| formula | symmetry | system | theory | remark | result |
|---|---|---|---|---|---|
| ZnCu | P4/mmm, no. 123 | (101) slab | ML-DFT-r2SCAN | - | CO adsorption energy (r2SCAN) -0.59 eV |
| SrSiO2(OH)2 | Fdd2, no. 43 | - | ML-DFT-r2SCAN | - | valence-band hole effective mass 8.5 m_0 |
| K6Ta3Be4Cu3Si2Se20 | Cm | - | ML-DFT-HSE06 | - | high-frequency dielectric constant 4.71 |
| Cs3GdAsAu3O9 | P4/nmm, no. 129 | - | ML-DFT-r2SCAN | - | αV/3 at room temperature 14.3 ×10⁻⁶ K⁻¹ |
| Mo3Ir/a-ZrO2 interface | - | - | ML-DFT-r2SCAN | a learned potential made the glass; this method failed a lab check | WF_eff 4.13 eV |
| a-(Hf0.81Zr0.19)O2 | - | - | ML-r2SCAN+rVV10 | a learned potential made the glass | formation energy E_f -3.72 eV per atom |
| BaAg2Te2 | Pnma, no. 62 | neutral Ag vacancy (V_Ag), Ag-rich limit | ML-DFT-r2SCAN | - | defect formation enthalpy ΔHf 0.27 eV |
| amorphous Si86Y14 oxynitride with 20% N | - | - | ML-DFT-r2SCAN | a learned potential made the glass | static dielectric constant ε0 6.49 |
| ruthenium disulfide | Pnnm, no. 58 | (101) slab | ML-DFT-r2SCAN | - | valence band maximum below the vacuum level 4.94 eV |
| film of Be5Au on Ge (001) | - | - | ML-r2SCAN with HSE06 band edges | this method failed a lab check | n-type Schottky barrier height 0.64 eV |
| K3SnCl5 | P21/c, no. 14 | - | ML-DFT-HSE06 | - | predicted band-gap energy 4.37 eV |
| MnOs | Pm-3m, no. 221 | - | ML-DFT-r2SCAN | - | B0 244 GPa |
| film of TiRe on Ge (111) | - | - | ML-DFT-r2SCAN | - | interface energy 0.45 J/m2 |
| YPaO4 | Cmcm, no. 63 | native O interstitial (O_i) | ML-r2SCAN with HSE06 band edges | further charges may be stable | (+/0) defect level above the top of the valence band 0.82 eV |
| TiZr2Ga2 | P4/mbm, no. 127 | neutral Ga vacancy (V_Ga), Ga-rich limit | ML-DFT-r2SCAN | - | defect formation enthalpy ΔHf 3.11 eV |
| La2AuIn | P4/mmm, no. 123 | - | ML-DFT-r2SCAN | - | rigidity modulus 20.5 GPa |
| amorphous yttrium lanthanum zirconium silicon oxide (Zr/(Y+La+Zr+Si) = 0.19, La/(Y+La+Zr+Si) = 0.18, Si/(Y+La+Zr+Si) = 0.09) | - | - | ML-DFT-r2SCAN | a learned potential made the glass | energy of formation -3.47 eV per atom |
| Ba3Si2As4 | C2/c, no. 15 | Se incorporated on the As sublattice (Se_As) | ML-DFT-HSE06 | further charges may be stable | (+/0) defect level above the top of the valence band 1.33 eV |
| Mg10As2O7 | P-1, no. 2 | neutral O vacancy (V_O), O-rich limit | ML-DFT-r2SCAN | - | defect formation enthalpy ΔHf 6.48 eV |
| graphite/single-layer α-In2Se3 (tetrahedral In down) | - | - | ML-r2SCAN+rVV10 | - | unrelaxed work of adhesion 0.27 J/m2 |
| lanthanum diselenide | P21/c, no. 14 | (100) slab, from the bulk band edges | ML-DFT-HSE06 | - | valence band maximum below the vacuum level 5.47 eV |
| Cs3SnSb3 | Cm | (31-1) surface | ML-r2SCAN+rVV10 | - | surface energy 0.27 J/m2 |
| Ge impurity in Cu at T = 800 K | - | - | ML-DFT-r2SCAN | - | grain-boundary segregation free energy ΔG_seg -0.38 eV |
| CaAgAs | Pnma, no. 62 | T/K = 300 | ML-DFT-r2SCAN | - | lattice thermal conductivity κ_pure of isotopically pure material 1.23 W/(m·K) |
| CoSi2 (111)/single-layer arsenene | - | - | ML-r2SCAN+rVV10 | - | unrelaxed work of adhesion 0.79 J/m2 |
| BeRu2SiC | Cmcm | (110) surface | ML-DFT-r2SCAN | - | electron work function 4.67 eV |
| Ag3NbS4 | P-43m | P on S's site, in the growth that favours it most | ML-r2SCAN+rVV10 with HSE06 band edges | further charges may be stable | energy of defect formation with the Fermi level at the gap centre 2.26 eV |
| BaAg2Al6 | C2/c, no. 15 | - | ML-DFT-r2SCAN | - | ωp 4.02 eV |
| CuAlTe2 (110) (I-42d) deposited on NaI (100) (Fm-3m) | - | - | ML-r2SCAN+rVV10 with HSE06 band edges | - | valence band offset (CuAlTe2 relative to NaI) 1.81 eV |
| C15H7NSe3S | P-1 | - | ML-r2SCAN+rVV10 | - | conduction-band effective mass 3.8 m_0 |
| GaGeAs | C2, no. 5 | Ga vacancy (V_Ga) | ML-DFT-HSE06 | further charges may be stable | (0/-) defect level above the top of the valence band 0.23 eV |
| amorphous Si44Al33Y23 oxide | - | - | ML-r2SCAN with HSE06's shift | a learned potential made the glass; this method failed a lab check | predicted Tauc bandgap Eg 6.41 eV |